Estimates only: a machine-learned model predicted what each named method would give, and no value below is a calculation or measurement. Some random noise has been added.

In surrogate HSE06, the neutral complex binding energy associated with SrTiO3 (I4/mcm) containing the Cd-on-Ti substitution and the B_Sr substitutional defect as nearest neighbours is 3.4 eV.
At the surrogate HSE06 level, the pair stabilization energy (energy saved by combining two neutral defects into a neutral complex) for a single Hf interstitial and an interstitial Mo atom on neighbouring sites in diamond is 4.8 eV.
In the case of the 1NN complex of Cl at an interstitial site with the Na_i defect in BN (P63/mmc), the binding energy (drop in energy from two distant neutral defects to one neutral pair) from surrogate HSE06 is about 4.4 eV.
[surrogate HSE06] The pairing energy (isolated neutral defects minus neutral pair, positive if bound) for the nearest-neighbour pair of C occupying one S site and the B interstitial in zinc-blende ZnS is 5.6 eV.
At the surrogate HSE06 level, the pairing energy (isolated neutral defects minus neutral pair, positive if bound) for a complex of a single Br atom replacing N and Hf on the B sublattice at nearest-neighbour separation in BN (F-43m) is 0.5 eV.
The surrogate HSE06 value of the neutral binding energy (referenced to the two isolated neutral defects, positive if pairing is favoured) for the first-neighbour pair formed by a single As atom replacing N and La at a site normally held by B in BN (P63/mmc) is 1.4 eV.
If surrogate HSE06 is used for GeO2 (P42/mnm) with a single W interstitial sitting right next to an interstitial Pt atom (remark: all defects neutral), the resulting defect-pair binding energy is 1.4 eV.
With the surrogate HSE06 functional, the neutral binding energy (referenced to the two isolated neutral defects, positive if pairing is favoured) for Sb on the O sublattice immediately neighbouring substitutional Sb on the Zn site in ZnO (P63mc) works out to about 1.86 eV.
As for Zr at a site normally held by Al with substitutional Sb on the O site as its nearest neighbour in Al2O3 (C2/m), the defect binding energy (pair and separate parts all uncharged, positive means bound) with surrogate HSE06 comes out at 2.6 eV.
The predicted association energy (energy released on pairing, with all species neutral) for one Cu atom in place of a host W atom and the Mn interstitial in adjacent positions in the WSe2 (P63/mmc) lattice, using surrogate HSE06, is about 3.18 eV.
When WS2 (P63/mmc) containing the Na_i defect and the Co_i defect as nearest neighbours (remark: all defects neutral) is treated with surrogate HSE06, the binding energy is 1.18 eV.
Entry for a defect pair in Y2O3 (Ia-3) with an extra Ni atom between lattice sites next to the Ag_i defect (remark: all defects neutral): surrogate HSE06 defect-pair binding energy = about 1.0 eV.
Density functional theory with surrogate HSE06 puts the association energy (energy released on pairing, with all species neutral) for Br substituting for O adjacent to Cd at a site normally held by Hf in polar orthorhombic HfO2 at 5.6 eV.
For H occupying one O site and the Ti_i defect on neighbouring sites in quartz-type GeO2, the surrogate HSE06 pair binding energy (energy of the isolated neutral defects minus that of the neutral pair) is 1.0 eV.
